Estimated by a model fitted to DFT

ML-HSE06 predicts that the I_O-O_i complex in β-Ga2O3 (C2/m) has a binding energy with pair and constituents neutral of 1.63 eV.
ML-estimated HSE06 predicts that substitutional Si on the B site immediately neighbouring a single Al atom replacing B in cubic BAs (F-43m) has a binding energy for Al_B(0) + Si_B(+1) → Al_B–Si_B(+1) of -0.04 eV.
estimated HSE06 predicts that the In_Hf-O_i complex in monoclinic HfO2 (P21/c) has a complex binding energy, In_Hf(-1) + O_i(+1) → In_Hf–O_i(0) of 0.57 eV.
ML-estimated HSE06 predicts that substitutional Re on the Si site immediately neighbouring an extra O atom between lattice sites in α-quartz SiO2 has a binding energy (positive if they attract) (Re_Si(0) + O_i(-1) → Re_Si–O_i(-1)) of 3.64 eV.
estimated HSE06 gives W in place of one Cu atom beside Mo replacing a Cu atom in cuprite Cu2O a charge-conserving binding energy for Mo_Cu(+1) + W_Cu(+1) → Mo_Cu–W_Cu(+2) of -0.4 eV.
ML-HSE06 gives the Al_Si-Li_C pair in 4H-SiC (P63mc) an association energy for Al_Si(-1) + Li_C(0) → Al_Si–Li_C(-1) of 0.56 eV.
surrogate HSE06 gives a complex of Li at an Al site and interstitial Mn in wurtzite AlN a binding energy, neutral complex from neutral partners of 5.91 eV.
surrogate HSE06 gives the In_Ge-La_Ge complex in germanium a binding energy when E_F lies at the valence band's top of 0.92 eV.